* In0.125Ga0.875As0.8125P0.1875/AlAs1−xPx (x = 0.875) heterojunction on GaP(001): ML-HSE06+SOC (remark: this method failed a lab check) electron barrier from the first layer into the second -0.46 eV
* MoPb3O6 (C2/m, monoclinic): ML-DFT-r2SCAN electron effective mass 1.20 m_e
* Nb3Au on amorphous Al2O3: ML-DFT-r2SCAN (remark: a learned potential made the glass; this method failed a lab check) effective work function 4.07 eV
* GaBeCuSe3 (Cm, monoclinic), vanadium substitutional on copper: ML-DFT-HSE06 (remark: further charges may be stable) transition level above valence band (+1/0) 1.49 eV
* GaAs1−xSbx (x = 0.125)/AlxGa1−xAs (x = 0.625) heterojunction on AlAs0.5P0.5(001): ML-HSE06+SOC (remark: this method failed a lab check) electron barrier from the first layer into the second 0.09 eV
* SnPbF6 (R-3, rhombohedral): ML-DFT-r2SCAN hole mass 2.39 m_e
* PtSn2/AlN(10-10) metal-semiconductor junction: ML-DFT-r2SCAN interface energy 2.09 J/m²
* Ag2CdBe3Ga2S8 (P1): ML-r²SCAN+rVV10 mean lattice thermal conductivity with one isotope of each element at 300 K by the Boltzmann equation in r2SCAN 3.3 W/(m K)